Machine-learning estimates for real and hypothetical materials (not simulated directly)

With ML-HSE06, we obtain for NiGe2O5 [C2/c, monoclinic] an ε∞ of 3.82.